Calculated results with some random noise added

| Formula | Case | Functional | Remark | Result |
|---|---|---|---|---|
| HfO2 | interstitial Cu atom with charge +1, monoclinic | approximate r2SCAN | - | diffusion barrier (within the (1 0 0) plane) 1.79 eV |
| Hf0.5Zr0.5O2 in hafnia's polar orthorhombic form, with Hf and Zr in alternate (001) planes | Ga_Hf substitution next to Mg at a Hf site | approximate HSE06 | the host may rearrange around Ga_Hf–Mg_Hf(+2); the host may rearrange around Ga_Hf–Mg_Hf(+1) | (+2/+1) level measured from the valence band maximum 0.49 eV |